Properties predicted by machine learning for materials that may not exist (not simulated directly).

Formula & Symmetry & Case & Functional & Remark & Result \\
\hline
non-crystalline (Sc$_{2}$O$_{3}$)$_{0.266}$(SiO$_{2}$)$_{0.489}$(Al$_{2}$O$_{3}$)$_{0.173}$(TiO$_{2}$)$_{0.072}$ & - & - & ML-r2SCAN & a learned potential made the glass & predicted band gap E$_{g}$ including band-tail states 3.7 eV \\
BaZn2In2 & Pnma & (111) surface & ML-r2SCAN & - & vacuum work function 3.1 eV \\
tetragonal intermetallic Mo$_{3}$In & P4/mmm & - & ML-r2SCAN & - & Drude plasma frequency 4.1 eV \\
tetragonal AgSc$_{4}$O$_{5}$ (silver scandium oxide) & I4/m & (3 1 0) facet & ML-r2SCAN & - & vacuum work function 2.6 eV \\